Q: What does ML-DFT (r2SCAN) give for orthorhombic yttrium bismuth sulfide Y4BiS2 in Cmcm?
A: The elastic shear modulus is 37.7 GPa.

Q: What does ML-DFT (r2SCAN) give for rhombohedral ErPt6Ga3 intermetallic in R-3c?
A: The elastic shear modulus is 56 GPa.